| Crystal | Space group | Functional | Static dielectric constant ε_0 |
|---|---|---|---|
| 8H-Ba₂CrTaO₆ | - | ML-r²SCAN+U and HSE06 | 23 |
| In₂ONF | No. 73 | ML-r²SCAN+rVV10 and HSE06 | 12 |
| FePdF₆ | No. 148 | ML-r²SCAN+U and HSE06 | 7 |
| ordered Cd₀.₅Zn₀.₅O | No. 216 | ML-r²SCAN | 12 |
| SrCuF₄ | No. 88 | ML-r²SCAN | 8 |
| LaTiTaO6 | C2 | ML-r²SCANh | 26 |
| CuBi₄MoPdO₁₂ | No. 115 | ML-r²SCANh | 43 |
| Y2MoSO5 | Immm | ML-r²SCAN | 25 |
| SrSn(LaO₃)₂ | No. 5 | ML-r²SCAN | 15 |
| ScTl₆GeBPb₆O₁₄ | No. 14 | ML-HSE | 23 |
| AlZn₈Bi₇O₂₀ | No. 14 | ML-r²SCAN | 21 |
| Ra₄MnTiO₈ | No. 31 | ML-r²SCAN+rVV10 | 18 |